Surrogate-model predictions

At the ML-estimated HSE06 level, the 1NN complex of Na on the Al sublattice with F at an interstitial site in corundum (Al2O3) shows a binding energy (Fermi level at the valence band's top) of 0.75 eV. According to ML-estimated HSE06, one Ga atom in place of a host Te atom adjacent to the Al-on-Cd substitution in zinc-blende CdTe has an equilibrium binding energy at the valence band's top of -0.37 eV.